amorphous Fe$_{72}$Si$_{16}$Y$_{5}$Zr$_{7}$ was studied in ML-r²SCAN (remark: a learned potential made the glass; the modulus is about 15% above a fully relaxed glass's), where its E-modulus equals 130 GPa.